## BiGa2O6As (C2/c), V(Bi)
ML-r²SCAN with HSE06 band edges results
remark: further charges may be stable
charge-state transition level (−/0) referenced to the VBM: 1.2 eV

## barium oxide (P6_3/mmc), Cl(O)
ML-DD-RSH-CAM results
remark: further charges may be stable
charge-state transition level (−/0) referenced to the VBM: 5.2 eV

## magnesium selenate (Cmcm), N(O)
ML-r²SCAN with HSE06 band edges results
remark: further charges may be stable
charge-state transition level (−/0) referenced to the VBM: 2.9 eV

## MgSnSb2 (I-42d), W on Sb's site
ML-HSE results
remark: further charges may be stable
charge-state transition level (−/0) referenced to the VBM: 0.4 eV

## bismuth tantalate (C2/c), Ta(i)
ML-DD-RSH-CAM results
remark: further charges may be stable
charge-state transition level (−/0) referenced to the VBM: 4.0 eV

## β-NaFeO2-type magnesium tin nitride, P(Sn)
ML-r²SCAN with HSE06 band edges results
remark: further charges may be stable
charge-state transition level (−/0) referenced to the VBM: 2.8 eV

## BaNbSbO6 (P-31c), N on O's site
ML-DD-RSH-CAM results
remark: further charges may be stable
charge-state transition level (−/0) referenced to the VBM: 3.5 eV

## strontium indium sulfide (Fddd), Mg(In)
ML-r²SCAN+rVV10 with HSE06 band edges results
remark: further charges may be stable
charge-state transition level (−/0) referenced to the VBM: 0.7 eV